Note: every value here is a machine-learned estimate of the named method's result; none was calculated or measured. Some random noise has been added.

Using ML-predicted r2SCAN, we find that the segregation energy per atom (most stable interface position minus a position inside the semiconductor) for Hf3Si2 on Ge(111) with the Cl_i defect at the interface (remark: an idealized interface) is -3.90 eV.
ML-predicted r2SCAN puts the best-site segregation energy for Ga on a host lattice site at the Si(111) face beneath a layer of Os (hcp) (remark: an idealized interface) at -0.20 eV.
Question: For a single Zn interstitial where MoSi2 meets Ge(111) (remark: an idealized interface), what is the dopant segregation energy (best interface site relative to the semiconductor interior, negative if the interface is preferred) in ML-predicted r2SCAN? Answer: -1.8 eV.
When As on the Si sublattice at the plane of contact between TaN and SiGe(110) (remark: an idealized interface) is treated with ML-predicted r2SCAN, the interfacial segregation energy (energy at the preferred interface site, taking the semiconductor interior as zero) is about -1.66 eV.
[ML-predicted r2SCAN] The interfacial segregation energy (energy at the preferred interface site, taking the semiconductor interior as zero) for an extra Sc atom between lattice sites at the interface of NbNi3 on Si(001) (remark: an idealized interface) is about -2.60 eV.
When a single Sn atom replacing Si at the boundary between Si(111) and a film of Cr (remark: an idealized interface) is treated with ML-predicted r2SCAN, the best-site segregation energy is about -0.7 eV.
Applied to a single Ru interstitial at the SiGe(001) face beneath a layer of VSi2 (remark: an idealized interface), ML-predicted r2SCAN gives the segregation energy (minimum dopant energy over interface sites minus its energy within the semiconductor) as about -2.8 eV.
For a substitutional Sn atom at the plane of contact between amorphous La0.8Si0.2O1.6 and Si(001) (remark: an idealized interface; a learned potential made the glass), we find the ML-predicted r2SCAN interface segregation energy (lowest-energy interface site minus semiconductor bulk site) to be 0.1 eV.
